Machine-learning estimates, not calculations

{"compound": "MgPd(110) (Pm-3m) on PtGe(101) (Pnma)", "method": "ML-estimated r2SCAN+rVV10", "ideal work of separation (W_sep) [J/m²]": 2.46}